Surrogate-model predictions

Compound	Theory	Remark	Ideal work of separation (W_sep) [J/m^2]
C2/m Ni3Sn4(001) on I4/mmm Ba2ZnN2(001)	ML-r2SCAN+rVV10	this method failed a lab check: work of separation	1
cubic YPt₃(111)/tetragonal SnF₄(001)	ML-r2SCAN+rVV10	this method failed a lab check: work of separation	0.9
Fm-3m SrO(100) on I4/mmm K2HgO2(001)	ML-r2SCAN+rVV10	-	0.3
tetragonal CuInSe₂(110)/orthorhombic LaScO₃(001)	ML-r2SCAN+rVV10	-	1.1
P4/mmm PdHg(101) on F-43m AlSb(110)	ML-r2SCAN+rVV10	this method failed a lab check: work of separation	1.2
tetragonal Fe₂B(101)/rhombohedral Pt₃Te₄(0001)	ML-r2SCAN+rVV10	-	1.4
cubic Ni₃Ge(100)/hexagonal BaNiO₃(112̄0)	ML-r2SCAN+rVV10	this method failed a lab check: work of separation	2.1
α-V₃S(101)/tetragonal ZrH₂(101)	ML-r2SCAN+rVV10	-	2.6